ScPt on BP(001) was studied in ML-r²SCAN, where its interface energy equals 0.68 J m-2.
the AgZn/AlGaN2 (000-1) interface was studied in ML-r²SCAN, where its interface energy equals 1.61 J m-2.
Within ML-r²SCAN, the TiCu2Al/aluminum nitride (10-10) interface is found to have an interface energy of 2.05 J m-2.
Within ML-r²SCAN, the HfW2/aluminum arsenide (110) interface is found to have an interface energy of 0.98 J m-2.
Within ML-r²SCAN, the Zr2Cu/gallium nitride (0001) interface is found to have an interface energy of -1.00 J m-2.
Within ML-r²SCAN, the dicopper antimonide/aluminum nitride (10-10) interface is found to have an interface energy of 2.03 J m-2.
Within ML-r²SCAN, the Zr3Si2/β-Ga2O3 (001) interface is found to have an interface energy of -2.19 J m-2.
the ScRu/aluminum phosphide (110) interface was studied in ML-r²SCAN, where its interface energy equals -0.27 J m-2.
the TiRe/AlGaAs2 (110) interface was studied in ML-r²SCAN, where its interface energy equals 0.56 J m-2.
the samarium/Ga2AsSb (001) interface was studied in ML-r²SCAN, where its interface energy equals -3.42 J m-2.
Within ML-r²SCAN, the Zr3Au/In2AsP (001) interface is found to have an interface energy of -0.89 J m-2.
Within ML-r²SCAN, the Lu3Si5/beryllium telluride (110) interface is found to have an interface energy of -0.02 J m-2.